formula & method & remark & Young's modulus [GPa] \\
\hline
indium lutetium zirconium oxide glass (In$_{0.43}$Lu$_{0.4}$Zr$_{0.17}$O$_{1.585}$) & ML-r²SCAN+rVV10 & a learned potential made the glass & 114 \\